Surrogate-model predictions

| crystal | space group | system | functional | result |
|---|---|---|---|---|
| monoclinic HfO2 | P21/c | Ba on Hf's site next to Cd on Hf's site | ML-HSE06 hybrid DFT | pairing energy (neutral defects, positive = bound) 1.32 eV |
| aluminium nitride (AlN) | - | chlorine-zinc pair (ClN–ZnAl) | estimated HSE06 hybrid DFT | pairing energy (Fermi energy at the conduction band edge, positive = bound) 0.82 eV |
| zinc-blende GaAs | F-43m | I on As's site next to interstitial Ni | ML-predicted HSE06 hybrid DFT | pairing energy (neutral defects, positive = bound) 0.25 eV |
| magnesium monoxide (MgO) | - | germanium-vacancy pair (GeMg–VO) | surrogate HSE06 hybrid DFT | pairing energy (Ge_{Mg} (q = +2) + V_{O} (q = +2) → (Ge_{Mg}–V_{O}) (q = +4), positive = bound) -1.61 eV |